{"compound": "amorphous Al33Sb27Te40", "method": "ML-r2SCAN+rVV10", "remark": "a learned potential made the glass", "density [g/cm³]": 5.04}
{"compound": "amorphous Pd15P5Se73S7", "method": "ML-r2SCAN+rVV10", "remark": "a learned potential made the glass", "density [g/cm³]": 4.37}
{"compound": "amorphous Si40Se25S35", "method": "ML-r2SCAN+rVV10", "remark": "a learned potential made the glass", "density [g/cm³]": 2.46}
{"compound": "amorphous 38.9Ta2O5–30.6TiO2–22.2SiO2–8.3HfO2 (mol%)", "method": "ML-r2SCAN+rVV10", "remark": "a learned potential made the glass", "density [g/cm³]": 6.15}
{"compound": "amorphous 72SnO2–28GeO2 (mol%)", "method": "ML-r2SCAN+rVV10", "remark": "a learned potential made the glass", "density [g/cm³]": 5.95}
{"compound": "amorphous Sb59In21Al20 oxide", "method": "ML-r2SCAN+rVV10", "remark": "a learned potential made the glass", "density [g/cm³]": 5.80}
{"compound": "amorphous As44Ge16S40", "method": "ML-r2SCAN+rVV10", "remark": "a learned potential made the glass", "density [g/cm³]": 3.63}
{"compound": "amorphous Si0.74Al0.26O1.707N0.109", "method": "ML-r2SCAN+rVV10", "remark": "a learned potential made the glass", "density [g/cm³]": 2.41}
{"compound": "amorphous 91.9SiO2–8.1Ga2O3 (mol%)", "method": "ML-r2SCAN+rVV10", "remark": "a learned potential made the glass", "density [g/cm³]": 2.48}
{"compound": "amorphous Hf12Te60S28", "method": "ML-r2SCAN+rVV10", "remark": "a learned potential made the glass", "density [g/cm³]": 5.36}
{"compound": "amorphous 65.8SiO2–22.8Li2O–11.4B2O3 (mol%)", "method": "ML-r2SCAN+rVV10", "remark": "a learned potential made the glass", "density [g/cm³]": 2.26}
{"compound": "amorphous Sb21Zn8Te71", "method": "ML-r2SCAN+rVV10", "remark": "a learned potential made the glass", "density [g/cm³]": 5.79}